ML estimates for possibly hypothetical materials

With ML-r2SCAN, we obtain for Sn3TeSe2 [P-62m] a compression modulus of 34.7 GPa.
Calculations on Ti₆PdSb₂ [P6̄2m] with ML-r2SCAN yield a compression modulus of 125 GPa.